Calculated results with some random noise added

| crystal | space group | system | functional | remark | result |
|---|---|---|---|---|---|
| ferroelectric orthorhombic hafnium oxide | - | interstitial O neighboring a H interstitial defect | approximate DFT-HSE06 | - | binding energy (positive if they attract) (H_i(-1) + O_i(-2) → H_i–O_i(-3)) 0.5 eV |
| monoclinic ZrO2 | P21/c | C on O's site next to Sc on Zr's site | approximate DFT-HSE06 | C_O–Sc_Zr(+3) has rearranged away from the named sites | transition level below conduction band (+5/+3) 2.42 eV |
| wurtzite gallium nitride | - | substitutional Zn on the Ga site neighboring substitutional Li on the Ga site | approximate DFT-HSE06 | - | transition level above valence band (-2/-3) 1.68 eV |
| alpha-quartz silica | P3_221 | Cu interstitial defect neighboring substitutional Mg on the Si site | approximate DFT-HSE06 | Mg_Si–Cu_i(0) can rearrange into a lower defect; Mg_Si–Cu_i can rearrange into a lower defect | binding energy (positive if they attract) (Mg_Si(-1) + Cu_i(+1) → Mg_Si–Cu_i(0)) 3.93 eV |
| 4H-silicon carbide | - | substitutional B on the C site neighboring substitutional B on the C site | approximate DFT-HSE06 | - | binding energy (positive if they attract) (B_C(0) + B_C(0) → B_C–B_C(0)) 1.05 eV |
| α-alumina | - | substitutional Zn on the Al site neighboring substitutional N on the O site | approximate DFT-HSE06 | - | binding energy (positive if they attract) (between neutral defects) 1.5 eV |
| wurtzite aluminum nitride | - | Al vacancy defect neighboring substitutional Mg on the Al site | approximate DFT-HSE06 | Mg_Al–v_Al can rearrange into a lower defect | transition level above valence band (-1/-2) 1.64 eV |
| bixbyite yttrium oxide | - | interstitial O neighboring substitutional Zr on the Y site | approximate DFT-HSE06 | - | binding energy (positive if they attract) (Fermi level at the conduction band's bottom) -0.46 eV |
| diamond cubic silicon | - | Ni interstitial defect neighboring a Sn substitutional | approximate DFT-HSE06 | Sn_Si–Ni_i(0) is lower with its parts further apart | binding energy (positive if they attract) (Sn_Si(0) + Ni_i(0) → Sn_Si–Ni_i(0)) -0.37 eV |